To the reader: each result here is what a machine-learned model estimates the named functional would give, not a calculation or measurement. Some random noise has been added.

Using surrogate HSE06, we find that the defect-pair binding energy (all species neutral, positive for attraction) for litharge-type SnO containing substitutional Al on the Sn site and the Sb-on-O substitution as nearest neighbours is about 0.05 eV.
Surrogate HSE06 defect binding energy (pair and separate parts all uncharged, positive means bound) for P on the O sublattice and the Ta interstitial on neighbouring sites in SrTiO3: 4.0 eV.
For TiO2 (I41/amd) with an interstitial Ni atom sitting right next to Cl on the O sublattice, the pair stabilization energy (energy saved by combining two neutral defects into a neutral complex) expected from surrogate HSE06 is -0.32 eV.
Density functional theory with surrogate HSE06 puts the complex binding energy (sum of the two neutral formation energies minus that of the neutral pair) for the nearest-neighbour pair of a single Re atom replacing Al and Bi on the O sublattice in rhombohedral LaAlO3 at about 0.5 eV.
In this work, the neutral-pair binding energy (positive when the pair is more stable than its separate neutral parts) for an interstitial vanadium atom with H substituting for O as its nearest neighbour in α-quartz SiO2 at the surrogate HSE06 level is 2.17 eV.
When one Cr atom in an interstitial position adjacent to a single F atom replacing Sb in zinc-blende GaSb is treated with surrogate HSE06, the neutral-pair binding energy (positive when the pair is more stable than its separate neutral parts) is 1.6 eV.
Density functional theory with surrogate HSE06 puts the association energy (energy released on pairing, with all species neutral) for an extra Zr atom between lattice sites and one Sc atom in an interstitial position on neighbouring sites in WS2 (P63/mmc) at 0.4 eV.
Surrogate HSE06 puts the association energy (energy released on pairing, with all species neutral) for one Li atom in place of a host Cu atom and substitutional Bi on the O site in adjacent positions in the Cu2O lattice at -0.2 eV.
For the neutral complex binding energy of the nearest-neighbour pair of substitutional Y on the Sn site and an interstitial F atom in SnO (P4/nmm), surrogate HSE06 yields 1.6 eV.
The entry for an extra Ta atom on the monolayer next to a single Ta adatom in monolayer WSe2 records the surrogate HSE06 complex binding energy (sum of the two neutral formation energies minus that of the neutral pair) as 1.1 eV.
Surrogate HSE06 complex binding energy (sum of the two neutral formation energies minus that of the neutral pair) for a pair of adjacent defects in SiO2 (P3221) comprising interstitial Cu and substitutional Sr on the Si site: 7.38 eV.
